Properties predicted by machine learning:

RhSr6Te2I3 in C2/m was studied in ML-HSE06, where its predicted band gap equals 0.11 eV.
Within ML-r2SCAN+rVV10, amorphous Ta0.61Zr0.3Mg0.09Ox (remark: a learned potential made the glass) is found to have a density of 6.93 g/cm³.
Within ML-r2SCAN+rVV10 with HSE06 band edges, I4/mmm XeF2(110) on P-3m1 Ba3MgNb2O9(01-11) is found to have a valence offset (film less substrate) of -0.86 eV.
GaAs0.625P0.375/In0.125Al0.8125Ga0.0625P on Si0.0625Ge0.9375(001) was studied in ML-HSE06 + SOC (remark: this method failed a lab check), where its hole barrier from the first layer into the second equals 0.71 eV.